Approximate values from a learned model for possibly hypothetical materials.

Crystal & Space group & Method & Conduction spin splitting coefficient α [eV Å] \\
\hline
RbAsIF3 & P-1 & ML-r2SCAN with spin–orbit coupling & 0.0000 \\